Note: every value here is a machine-learned estimate of the named method's result; none was calculated or measured. Some random noise has been added.

Going by ML-predicted DFT-HSE06, the trap binding energy (last interstitial only, all species neutral, positive if trapped) for a vacant site bordered by four Mg in substitutional positions in silicon-I with Mo at an interstitial site attached should be 2.2 eV.
Here the total association energy (energy released when the vacancy and all dopants come together, all species neutral) for a monovacancy with two N and one Ge substituted in its first shell in diamond cubic Si (Fd-3m) is given by ML-predicted DFT-HSE06 as 5.36 eV.
Using ML-predicted DFT-HSE06, we find that the incremental interstitial binding energy for an extra Au atom between lattice sites trapped by a vacancy decorated with one Se on adjacent substitutional sites in Si (remark: all defects neutral) is 5.07 eV.
The ML-predicted DFT-HSE06 interstitial detachment energy (cost of moving the added interstitial far from the cluster, all species neutral) for a vacant site bordered by two S in substitutional positions in diamond-cubic Ge (Fd-3m) after capturing an extra Cu atom between lattice sites is 2.2 eV.
Modelling a scandium substitutional on germanium paired with platinum at an interstitial site (Sc$_{Ge}$–Pt$_{i}$) in zincblende SiGe (chemically ordered alloy) with ML-predicted DFT-HSE06, one finds that the binding energy (positive if they attract) (between neutral defects) is 3.4 eV.
The ML-predicted DFT-HSE06 value of the binding energy (positive if they attract) (between neutral defects) for the P_Ge-Mn_i associate in α-Ge is 0.42 eV.
In the case of interstitial ruthenium adjacent to germanium-site strontium in zincblende SiGe (an ordered alloy), the binding energy of the complex (positive = bound) for neutral pair from neutral constituents from ML-predicted DFT-HSE06 is 2.7 eV.
Next is diamond-cubic germanium containing one Ag atom in an interstitial position attached to the dopant-decorated vacancy Bi3V (remark: all defects neutral), where ML-predicted DFT-HSE06 puts the stepwise interstitial binding energy at 1.8 eV.
Modelling Cu on Si's site next to Sc on Si's site in zinc-blende SiGe (F-43m, an ordered alloy) with ML-predicted DFT-HSE06, one finds that the binding energy Eb (energy cost of separating the pair) for neutral defects is about 0.4 eV.
ML-predicted DFT-HSE06 puts the binding energy (positive if they attract) (between neutral defects) for Re on Ge's site next to interstitial Cu in diamond-cubic Ge (Fd-3m) at 1.3 eV.
The pair binding energy (energy released on pairing) for neutral defects obtained with ML-predicted DFT-HSE06 for the lithium–lithium complex (Li<sub>i</sub>–Li<sub>Si</sub>) in zinc-blende SiGe (F-43m, long-range-ordered alloy) is 1.22 eV.
Entry for an extra Mo atom between lattice sites added to a single Be3V defect in diamond cubic Si (Fd-3m) (remark: all defects neutral): ML-predicted DFT-HSE06 interstitial-to-cluster binding energy = 2.3 eV.
